Estimates from a network trained on simulations:

ML-DFT (r2SCAN) predicts that Sm2PbP(10-12) in P6_3/mmc, hexagonal has a workfunction of 2.91 eV. ML-r²SCAN+rVV10 predicts that the (011) surface of Cd2BrCl3 in Pm has a surface energy σ of 0.29 J/m^2. ML-r²SCAN+rVV10 predicts that a-SiO<sub>2</sub>-B<sub>2</sub>O<sub>3</sub>-GeO<sub>2</sub> (molar ratio 56.1:17:26.9) (remark: a learned potential made the glass) has a density of 2.49 g/cm3. ML-r²SCAN+rVV10 predicts that amorphous Al81Nb19 oxide (remark: a learned potential made the glass) has a density of 3.66 g/cm3. ML-DFT (r2SCAN) predicts that a-Al<sub>2</sub>O<sub>3</sub>-ZrO<sub>2</sub> (molar ratio 53.8:46.2) (remark: a learned potential made the glass) has a static relative permittivity of 13.0. ML-DFT (r2SCAN) gives bromine in aluminum at 650 K a ΔG<sub>seg</sub> at grain boundaries of -1.62 eV. ML-r²SCAN+rVV10 with HSE06 band edges predicts that a bcc potassium(110) contact to tetragonal copper indium sulfide (101) (remark: this method failed a lab check) has an E<sub>c</sub> − E<sub>F</sub> at the interface of 0.03 eV. ML-DFT (r2SCAN) gives Ga<sub>2</sub>Rh<sub>4</sub>PtMn in P4/mmm, No. 123 an estimated band gap E<sub>g</sub> of 0.00 eV.